Estimates for ideal, clean interfaces

Pd(111) on Li2O(110) (antifluorite structure) | ML-r2SCAN+rVV10 (remark: this method failed a lab check: a work of adhesion's change between two substrates) | work of separation: 1.4 J/m²
Th(100)/BaTe2(101) | ML-r2SCAN+rVV10 (remark: this method failed a lab check: work of separation) | work of separation: 2.3 J/m²
LaMg3(110)/GdSb(100) | ML-r2SCAN+rVV10 | work of separation: 1.7 J/m²
Pnma Pt2Ge3(100) on Pnma YF3(010) | ML-r2SCAN+rVV10 (remark: this method failed a lab check: work of separation) | work of separation: 0.4 J/m²